ML-r2SCAN with HSE06 band edges gives the GaN (10-10)–TiAl interface (remark: this method failed a lab check) a Schottky barrier to the conduction band of 0.63 eV. ML-r2SCAN+rVV10 with HSE06 band edges predicts that Au (110) on Gd2Ti2O7 (110) (remark: this method failed a lab check; 4f levels left out) has a Schottky barrier to the conduction band of 1.40 eV. ML-r2SCAN+rVV10 gives the (101) face of NaBaBi in Pnma a surface energy σ of 0.57 J/m2. ML-r2SCAN with HSE06 band edges predicts that the point defect B_Al in AlHfTe3 in R-3 (remark: further charges may be stable) has an E(0/1-) - E_VBM of 0.89 eV. ML-r2SCAN with HSE06 band edges predicts that the diamond (001)–CuAl interface (remark: this method failed a lab check) has a Schottky barrier to the conduction band of 4.65 eV. ML-DFT (r2SCAN) predicts that RhVPd4 in C2/m has a predicted E_gap of 0.00 eV. ML-r2SCAN+rVV10 gives the CuC2S2O6F6 bilayer (remark: this method failed a lab check) a work of separation of 0.162 J/m2. ML-r2SCAN+rVV10 gives single-layer h-BN contacted by Y (0001) a work per unit area to rigidly separate the interface of 1.12 J/m2. ML-DFT (r2SCAN) predicts that Cu2Ir in Immm has a G of 81 GPa. ML-DFT (r2SCAN) predicts that VCrP2 in Pmc21 has a G of 103 GPa. ML-r2SCAN with hybrid band edges gives the a-Sc0.7Ac0.3O1.5/GaSb heterojunction (remark: a learned potential made the glass; this method failed a lab check) a conduction band discontinuity (Sc0.7Ac0.3O1.5 minus GaSb) of 2.27 eV. ML-DFT (r2SCAN) predicts that a neutral Pd vacancy in Ba2PdSn3 in Pmm2 (Pd-rich) has an E_f of 1.21 eV. ML-DFT (r2SCAN) gives amorphous Si69Ga31 oxide (remark: a learned potential made the glass) a predicted band gap (tail states included) of 4.09 eV. ML-r2SCAN+rVV10 predicts that the RuB2 (110)–Rh (001) interface (remark: this method failed a lab check) has a work of separation of 4.96 J/m2. ML-HSE06 + SOC predicts that the In0.5Al0.375Ga0.125As–Al0.5Ga0.5As0.25Sb0.75 heterointerface (substrate: InP(110)) (remark: this method failed a lab check) has a band offset VBM(In0.5Al0.375Ga0.125As) − VBM(Al0.5Ga0.5As0.25Sb0.75) of -0.68 eV. ML-hybrid DFT (HSE06) predicts that CaCdSn2O6 in R-3 has a predicted E_gap of 3.73 eV. ML-DFT (r2SCAN) predicts that BaFe2B2 in I4/mmm has a plasma frequency of 1.76 eV. ML-r2SCAN+rVV10 predicts that amorphous Ga70Hf30 oxynitride with 19% N (remark: a learned potential made the glass) has a Young modulus of 128 GPa. ML-DFT (r2SCAN) predicts that the point defect v_Ca× in CaNi2P2 in I4/mmm (at the Ca-rich extreme) has an E_f of 3.39 eV. ML-r2SCAN+U gives Rb3FeI3Cl2F in P1 a predicted E_gap of 1.61 eV. ML-r2SCAN+rVV10 gives the (130) face of GaAl4Sb5 in Cmc21 an ionization potential (IP) of 5.01 eV. ML-r2SCAN+rVV10 gives Mg15RuTe16 in R3m a ΔHf of -0.88 eV atom⁻¹. ML-r2SCAN+rVV10 predicts that the MoN (10-10)/As2O5 (100) interface (remark: this method failed a lab check) has a work of separation of 2.82 J/m2. ML-r2SCAN+U predicts that BaCa2Fe2O6 in R-3 (remark: without LO-TO splitting) has a top zone-centre optical mode of 718 cm^-1.